Formula & Space group & Case & Functional & Remark & Result \\
\hline
SrZn$_2$Sn & P4/mmm & - & ML-HSE06 & - & estimated electronic band gap 0.00 eV \\
YPb2 on SiGe(110) & - & - & ML-r2SCAN & - & interface energy 0.31 J/m2 \\
LaP$_3$O$_9$ & P2/m & (112)-oriented surface & ML-r2SCAN & - & E$_{surf}$ 0.60 J/m2 \\
CaMn$_7$At$_4$I$_{12}$ & R3 & - & ML-r2SCAN+U+rVV10 & - & hole mass 1.79 m₀ \\
Ni4Sn4O11 & Pm & - & ML-GW (G0W0@r2SCAN) & - & estimated electronic band gap 0.87 eV \\
orthorhombic Bi$_2$SiO$_5$ & Cmc2$_1$ & fluorine replacing oxygen & ML-r2SCAN with HSE06 band edges & further charges may be stable & (+/0) defect level above the top of the valence band 3.81 eV \\
crystalline Ir3Ni on amorphous ZrO2 with 2 O/nm² between them & - & - & ML-r2SCAN & a learned potential made the glass & rigid work of separation 1.81 J/m2 \\
YCo$_2$B$_2$C & I4/mmm & single B ↔ Co site swap, charge: 0 & ML-r2SCAN & - & total energy change on exchanging the positions of two nearby atoms 3.15 eV \\
K$_{27}$Li$_5$Si$_{32}$ & P1 & - & ML-r2SCAN & - & high-frequency dielectric constant ε$_∞$ (r2SCAN) 5.42 \\
Sn$_3$W(PS$_4$)$_6$ & R3 & - & ML-r2SCAN & without LO-TO splitting & ω$_{max}$(Γ) 612 cm-1 \\
amorphous S69Sn26B5 oxide & - & - & ML-r2SCAN+rVV10 & a learned potential made the glass & material density 3.59 g/cm3 \\
ordered K$_2$Be$_3$CdBiAs$_{0.25}$P$_{0.75}$ & P$\bar{1}$ & - & ML-HSE06 & - & estimated electronic band gap 0.90 eV \\